Properties predicted by machine learning for real and hypothetical materials (not first-principles results)

1. C2H12F6N2O6P2U2 (P-1, #2): ML-r²SCAN+rVV10 and HSE06 static permittivity 7.2
2. Mo9Bi3Co3Zn9O32 (P2_1, #4): ML-r²SCAN+U and HSE06 static permittivity 15.0
3. TiLu2O5 (P4/nbm, #125): ML-DFT-r2SCAN static permittivity 15.1
4. Sr3In2Po6 (C2): ML-HSEsol static permittivity 14.7
5. Ge2Se5 (I2_13, #199): ML-DFT-r2SCAN static permittivity 7.5
6. Mn6TiY2BaGe3O18 (P-1, #2): ML-DFT-HSE06 static permittivity 18.1
7. Y3ScO6 (Aea2): ML-DFT-r2SCAN static permittivity 14.6
8. Co2BaGeO6 (I4/mmm, #139): ML-r²SCANh static permittivity 11.8
9. SnAcSbO6 (P-31c, #163): ML-DFT-r2SCAN static permittivity 12.2
10. Mo3Li2S4 (P-1, #2): ML-r²SCAN and r²SCAN+rVV10 static permittivity 16.6
11. Ni7Ba2F18 (P-1, #2): ML-r²SCAN+U and HSE06 static permittivity 6.8
12. C10H12N4O (P2/c, #13): ML-r²SCAN+D4 static permittivity 4.02